Task: estimate the ML-DFT-r2SCAN result for a neutral missing O atom (v_O) in orthorhombic TaAlBe8Ca2O14 (Pmc2_1) (at the O-rich extreme).
Answer: energy of formation 7.09 eV

Task: estimate the ML-DFT-r2SCAN result for a neutral missing O atom (v_O) in rhombohedral MoSr3O6 (R3) (at the O-rich extreme).
Answer: energy of formation 4.93 eV

Q: What does ML-r²SCAN+rVV10 give for a neutral missing O atom (Va_O) in triclinic C10H8CoN2O6V2 (P-1) (at the O-rich extreme)?
A: The energy of formation is 4.25 eV.

Task: estimate the ML-DFT-r2SCAN result for a neutral missing Y atom (v_Y) in tetragonal NiYTe4 (P4/mmm) (at the Y-rich extreme).
Answer: energy of formation 5.07 eV